All values below are estimates from a machine-learned model of what the named method would give, not calculations or measurements. Some random noise has been added.

Estimated defect-pair binding energy (all species neutral, positive for attraction) for As on the S sublattice paired with a single Mn atom replacing Mo at nearest-neighbour distance in bulk 2H-MoS2 (ML-HSE06): 0.9 eV.
System: an extra Hf atom on the monolayer next to an adsorbed Pd atom in monolayer WSe2; functional: ML-HSE06; pair binding energy (energy of the isolated neutral defects minus that of the neutral pair): 2.63 eV.
With ML-HSE06, the pair binding energy (neutral charge states, negative if unbound) for the Ni interstitial and an extra Ag atom between lattice sites in adjacent positions in the La2O3 lattice is 1.2 eV.
The defect-defect binding energy obtained with ML-HSE06 for an interstitial vanadium atom directly beside one N atom in place of a host Se atom in bulk 2H-WSe2 (remark: all defects neutral) is 2.6 eV.
The table lists the ML-HSE06 neutral-state binding energy for monolayer MoS2 containing an adsorbed Na atom and an adsorbed Zn atom as nearest neighbours as 2.05 eV.
In the case of one Cl atom in place of a host S atom immediately neighbouring a vacancy left by a missing W atom in bulk 2H-WS2 (remark: all defects neutral), the binding energy from ML-HSE06 is 1.4 eV.
Question: For a single Co atom replacing Ga immediately neighbouring a single Ti atom replacing Ga in GaAs (F-43m), what is the pairing energy (isolated neutral defects minus neutral pair, positive if bound) in ML-HSE06? Answer: 0.5 eV.
Result for the nearest-neighbour configuration of substitutional Sr on the Sn site and Ru at an interstitial site in SnO, ML-HSE06 level, pair dissociation energy (energy needed to split the neutral pair into isolated neutral defects): about 0.1 eV.
Estimated binding energy (drop in energy from two distant neutral defects to one neutral pair) for wurtzite GaN containing P at a site normally held by N and a single Fe interstitial as nearest neighbours (ML-HSE06): about 1.2 eV.
